Estimates, from a fitted model

The ML-estimated band gap of Ni0.67Fe0.33O is generally given as 2.71 eV.
Be$_3$Al$_2$Ge$_6$O$_{18}$ is characterized by a room-temperature ML-estimated band gap of 6.60 eV.
GaAs$_{0.84}$P$_{0.16}$ is associated with an ML-estimated band gap E_g of 1.62 electron volts.
Typical value at room temperature, ML-estimated band gap of ZnW0.23Mo0.77O4: 3.86 eV